crystal, symmetry, system, method, result
Th2Au2Hg, P4/mbm, (110) surface, ML-RPBE, adsorption energy of C by RPBE 1.85 eV
Sc2Y4O9, C2/m, (100) surface, an ML model of the study of adsorption in HSE06 (starting from r²SCAN's structures), adsorption energy of S by HSE06 0.23 eV
Mg9FeAg8Sn5Ge4, I-4m2, (100) surface, ML-RPBE, adsorption energy of S by RPBE -1.24 eV
(10-1) Mo₄HgBaAs₄O₂₄ surface, "P-1, no. 2", -, an ML model of the study of adsorption in HSE06 (starting from r²SCAN+rVV10's structures), adsorption energy of H by HSE06 -0.89 eV
(20-21) BeNi₂Si₃ surface, "P-6m2, no. 187", -, an ML model of the study of adsorption in HSE06+D4 (starting from r²SCAN+rVV10's structures), adsorption energy of CO by HSE06+D4 -1.28 eV
(001) NiFe₂W surface, "P4/mmm, no. 123", -, ML-RPBE, adsorption energy of COOH by RPBE -1.35 eV
(01-15) GaNi₃Dy₂ surface, "R-3m, no. 166", -, ML-RPBE, adsorption energy of N by RPBE -1.01 eV
NbCo, R-3m, (0001) surface, an ML model of the study of adsorption in HSE06 (starting from r²SCAN's structures), adsorption energy of CH3 by HSE06 -0.10 eV